Estimates for ideal, clean interfaces

Compound & Theory & Remark & Work of separation [J/m²] \\
\hline
orthorhombic IrGe (001)/rhombohedral HgIn (10$\bar{1}$4) stack & surrogate r2SCAN+rVV10 & - & 1.88 \\
cubic ScB$_{12}$ (110)/trigonal Ni$_{2}$In$_{3}$ (01$\bar{1}$1) stack & surrogate r2SCAN+rVV10 & - & 2.63 \\
hexagonal TiB$_{2}$ (10$\bar{1}$2)/rhombohedral ZrCl$_{2}$ (0001) stack & surrogate r2SCAN+rVV10 & this method failed a lab check: work of separation & 0.52 \\
Fm-3m PtIn2(111) on I4/mcm Zr2Ni(110) & surrogate r2SCAN+rVV10 & - & 2.76 \\
Pnma PtSi(011) on Pnma IrGe(101) & surrogate r2SCAN+rVV10 & - & 2.76 \\
cubic MgAu (111)/cubic TiIr$_{3}$ (111) stack & surrogate r2SCAN+rVV10 & - & 2.9 \\
trigonal La$_{2}$O$_{2}$S (0001)/cubic NiO (100) stack & surrogate r2SCAN+rVV10 & - & 0.85 \\
cubic LaMg$_{3}$ (111)/tetragonal V$_{5}$Si$_{3}$ (110) stack & surrogate r2SCAN+rVV10 & - & 2.87 \\
Pm-3m ZrRh3(100) on Fd-3m LaRu2(100) & surrogate r2SCAN+rVV10 & - & 4.24 \\
hexagonal WC (11$\bar{2}$0)/monoclinic TaSb$_{2}$ (001) stack & surrogate r2SCAN+rVV10 & - & 4.79 \\
cubic HfRu (110)/hexagonal ZrB$_{2}$ (10$\bar{1}$1) stack & surrogate r2SCAN+rVV10 & - & 4.52 \\
Im-3m W(111) on Fm-3m LaTe(100) & surrogate r2SCAN+rVV10 & - & 1.91 \\
Fm-3m ZrB12(110) on Pm-3m VRh3(110) & surrogate r2SCAN+rVV10 & - & 5.37 \\
Amm2 KNbO3(010) on P43212 Cu2S(101) & surrogate r2SCAN+rVV10 & - & 0.59 \\
tetragonal ZrAl$_{3}$ (001)/cubic Li$_{2}$Te (111) stack & surrogate r2SCAN+rVV10 & this method failed a lab check: work of separation & 0.69 \\
TiN (001)/BeAl$_{2}$O$_{4}$ (100) (olivine type) & surrogate r2SCAN+rVV10 & this method failed a lab check: a work of adhesion's change between two substrates & 1.13 \\